Output of a DFT surrogate for real and hypothetical materials (not first-principles results)

amorphous Hf0.9Lu0.1O1.95 on GaN by ML-r2SCAN with hybrid band edges (remark: a learned potential made the glass; this method failed a lab check) → CBO (Hf$_{0.9}$Lu$_{0.1}$O$_{1.95}$ relative to GaN) 1.9 eV
Hf$_{0.6}$La$_{0.4}$Se$_{1.54}$N$_{0.17}$/GaAs stack by ML-r2SCAN with hybrid band edges (remark: a learned potential made the glass; this method failed a lab check) → CBO (Hf$_{0.6}$La$_{0.4}$Se$_{1.54}$N$_{0.17}$ relative to GaAs) 1.1 eV